Estimates for ideal, clean interfaces

Crystal  Method  Remark  Result
P4/mmm MnIr(101) on F-43m CdTe(110)  ML-predicted r2SCAN+rVV10  this method failed a lab check: work of separation  separation work 1.48 J/m²
HfB2 (0001) [P6/mmm]/CrBr3 (0001) [R-3]  ML-predicted r2SCAN+rVV10  this method failed a lab check: work of separation  separation work 1.61 J/m²
Nb5Se4 (100) [I4/m]/Ti5Si4 (001) [P4_12_12]  ML-predicted r2SCAN+rVV10  -  separation work 1.34 J/m²
Hf2Ge (211) [I4/mcm]/MgWO4 (010) [P2/c]  ML-predicted r2SCAN+rVV10  this method failed a lab check: work of separation  separation work 1.35 J/m²
ScSb (100) [Fm-3m]/CuSbS2 (001) [Pnma]  ML-predicted r2SCAN+rVV10  this method failed a lab check: work of separation  separation work 0.67 J/m²
ThNi2 (10-10) [P6/mmm]/Ba2ZnSb2 (110) [Ibam]  ML-predicted r2SCAN+rVV10  this method failed a lab check: work of separation  separation work 1.56 J/m²
Ag2BaSnS4 (100) [I222]/MgTe (11-20) [P6_3mc]  ML-predicted r2SCAN+rVV10  -  separation work 0.73 J/m²
BaCu4S3 (010) [Cmcm]/Ca2Ge (001) [Pnma]  ML-predicted r2SCAN+rVV10  -  separation work 1.01 J/m²
TiH2 (101) [I4/mmm]/ZnF2 (100) [P4_2/mnm]  ML-predicted r2SCAN+rVV10  this method failed a lab check: work of separation  separation work 1.17 J/m²
ZrTe (10-11) [P-6m2]/PdSi (011) [Pnma]  ML-predicted r2SCAN+rVV10  -  separation work 2.43 J/m²
NiSb (0001) [P6_3/mmc]/MgAl2C2 (0001) [P-3m1]  ML-predicted r2SCAN+rVV10  this method failed a lab check: work of separation  separation work 2.73 J/m²
Ag (001) deposited on NaTaO3 (001)  ML-predicted r2SCAN+rVV10  this method failed a lab check: a work of adhesion's change between two substrates  ideal work of separation (W_sep) 0.65 J/m²
Ti (10-10) [P6_3/mmc]/MnPt (101) [P4/mmm]  ML-predicted r2SCAN+rVV10  -  separation work 4.51 J/m²
RuP2 (010) [Pnnm]/TeO3 (01-12) [R-3c]  ML-predicted r2SCAN+rVV10  -  separation work 3.1 J/m²
WS2 (0001) [P6_3/mmc]/Tm2O2S (0001) [P-3m1]  ML-predicted r2SCAN+rVV10  -  separation work 0.37 J/m²
GaN (11-20) [P6_3mc]/Na2O (110) [Fm-3m]  ML-predicted r2SCAN+rVV10  -  separation work 1.07 J/m²
GeTe (100) [Fm-3m]/BiPO4 (10-10) [P3_121]  ML-predicted r2SCAN+rVV10  -  separation work 0.37 J/m²
CuPd(110) on NbC(110) (rock salt structure)  ML-predicted r2SCAN+rVV10  this method has passed no lab check, and failed one on pairs that react  ideal work of separation (W_sep) 3.68 J/m²
DyH2 (111) [Fm-3m]/Cu3Sn (100) [Pmmn]  ML-predicted r2SCAN+rVV10  -  separation work 1.78 J/m²
SiO2 (001) [I-42d]/P2O5 (100) [Pnma]  ML-predicted r2SCAN+rVV10  -  separation work 0.76 J/m²
P63/mmc Sm(0001) on Im-3m K(111)  ML-predicted r2SCAN+rVV10  -  separation work 0.6 J/m²
Rh2P (110) [Fm-3m]/ZrGe (110) [Pnma]  ML-predicted r2SCAN+rVV10  -  separation work 3.16 J/m²
LiZn (110) [Fd-3m]/NbN (100) [Fm-3m]  ML-predicted r2SCAN+rVV10  -  separation work 1.55 J/m²
Ta5Si3 (110) [I4/mcm]/SiO2 (01-11) [P3_221]  ML-predicted r2SCAN+rVV10  this method failed a lab check: work of separation  separation work 2.58 J/m²
ScPt3 (100) [Pm-3m]/CuAl2 (101) [I4/mcm]  ML-predicted r2SCAN+rVV10  -  separation work 4.37 J/m²
Pnma GdScO3(001) on P-4m2 InGaP2(112) [zincblende (110)]  ML-predicted r2SCAN+rVV10  -  separation work 1.55 J/m²
CuS (0001) [P6_3/mmc]/Sc2Si2O7 (110) [C2/m]  ML-predicted r2SCAN+rVV10  this method failed a lab check: work of separation  separation work 0.61 J/m²
V3Sn (111) [Pm-3n]/MgAl2C2 (0001) [P-3m1]  ML-predicted r2SCAN+rVV10  this method failed a lab check: work of separation  separation work 2.91 J/m²
WSi2 (001) [I4/mmm]/InBr (010) [Cmcm]  ML-predicted r2SCAN+rVV10  this method failed a lab check: work of separation  separation work 0.62 J/m²
Ta3AlC2 (0001) [P6_3/mmc]/NaTmS2 (0001) [R-3m]  ML-predicted r2SCAN+rVV10  this method failed a lab check: work of separation  separation work 1.33 J/m²
Ru2Si (001) [Pnma]/YPd3 (100) [Pm-3m]  ML-predicted r2SCAN+rVV10  -  separation work 3.48 J/m²
Cr2AlC (0001) [P6_3/mmc]/Li (100) [Im-3m]  ML-predicted r2SCAN+rVV10  -  separation work 2.22 J/m²